Approximate values from a learned model for known or invented materials (not simulated directly):

Cr(110) on a Pb-ended tetragonal perovskite-type PbTiO3(100) substrate; ML-r2SCAN+rVV10 (remark: this method failed a lab check); interfacial cleavage energy 1.25 J/m2
Cu(111) on SrMoO3(110) (cubic perovskite structure); ML-r2SCAN+rVV10 (remark: this method failed a lab check); interfacial cleavage energy 1.50 J/m2
Ag(001) on a C-ended antiperovskite-type Ti3AlC(001) substrate; ML-r2SCAN+rVV10 (remark: this method failed a lab check); interfacial cleavage energy 2.20 J/m2
Al3Sc(111) on a Zr-ended orthorhombic perovskite-type CaZrO3(010) substrate; ML-r2SCAN+rVV10 (remark: this method failed a lab check); interfacial cleavage energy 1.32 J/m2